ML estimates for known or invented materials (not first-principles results):

GaN/Mg0.1875Cd0.0625Zn0.75O heterojunction, (0001) orientation, at the in-plane lattice constant of Cd0.25Zn0.75O by ML-HSE06 + spin-orbit coupling (remark: this method failed a lab check) => ΔE_c (Mg0.1875Cd0.0625Zn0.75O relative to GaN) -0.2 eV